Surrogate-model predictions

Within ML-r2SCAN+rVV10, Ba(110) on VB(101) (CrB structure) (remark: this method has passed no lab check, and failed one on pairs that react) is found to have an interfacial cleavage energy of 2.1 J/m2.

Within ML-r2SCAN+rVV10, TaN(10-10) (P-6m2)/2H delafossite AgAlO2(10-10) (remark: this method failed a lab check: work of separation) is found to have a work of separation (WoS) of 1.15 J/m2.

Within ML-r2SCAN+rVV10, tetragonal CuGaS2(110)/tetragonal CsAuCl3(112) is found to have a work of separation (WoS) of 0.43 J/m2.

Within ML-r2SCAN+rVV10, hexagonal NdGa2(0001)/orthorhombic Cu2GeTe3(101) is found to have a work of separation (WoS) of 2.28 J/m2.

Within ML-r2SCAN+rVV10, R3c BiAlO3(11-20) on Immm Rb2PtS2(001) is found to have a work of separation (WoS) of 0.87 J/m2.

Within ML-r2SCAN+rVV10, Fm-3m Pb(100) on P63/mmc Ru(10-11) is found to have a work of separation (WoS) of 2.71 J/m2.

Within ML-r2SCAN+rVV10, tetragonal Mo2N(101)/α-Co2Si(001) is found to have a work of separation (WoS) of 4.64 J/m2.

Cmcm Nb2B3(010) on P-6m2 MoP(10-10) was studied in ML-r2SCAN+rVV10, where its work of separation (WoS) equals 4.96 J/m2.

C2/m CuAl(001) on I4mm Pb2ZrTiO6(110) [perovskite (100)] was studied in ML-r2SCAN+rVV10 (remark: this method failed a lab check: work of separation), where its work of separation (WoS) equals 2.03 J/m2.

I4/mmm WSi2(001) on I41/amd LuVO4(110) was studied in ML-r2SCAN+rVV10 (remark: this method failed a lab check: work of separation), where its work of separation (WoS) equals 1.54 J/m2.

a film of Cu3Au(111) on Mo2N(100) was studied in ML-r2SCAN+rVV10 (remark: this method has passed no lab check, and failed one on pairs that react), where its interfacial cleavage energy equals 2.94 J/m2.

Within ML-r2SCAN+rVV10, R-3m Sb(0001) on R-3m Ba3As2O8(0001) (remark: this method failed a lab check: work of separation) is found to have a work of separation (WoS) of 0.23 J/m2.

cubic TiIr3(110)/rhombohedral NaInS2(10-14) was studied in ML-r2SCAN+rVV10 (remark: this method failed a lab check: work of separation), where its work of separation (WoS) equals 2.06 J/m2.

oP10-CrB4(001)/hexagonal MoTe2(0001) was studied in ML-r2SCAN+rVV10 (remark: this method failed a lab check: work of separation), where its work of separation (WoS) equals 0.91 J/m2.

face-centered cubic Ag(111)/cubic LiI(111) was studied in ML-r2SCAN+rVV10 (remark: this method failed a lab check: work of separation), where its work of separation (WoS) equals 0.45 J/m2.

Within ML-r2SCAN+rVV10, orthorhombic MoGe2(001)/orthorhombic Fe3Al2Si4(010) is found to have a work of separation (WoS) of 3.19 J/m2.